Surrogate-model predictions

ML-estimated r2SCAN+rVV10 gives Fd-3m TiW(111) [bcc (111)] on P-3m1 NiTe2(0001) a work of separation of 3.19 J/m².

ML-estimated r2SCAN+rVV10 gives PtGe (001)/Gd2BiO2 (001) a work of separation of 2.38 J/m².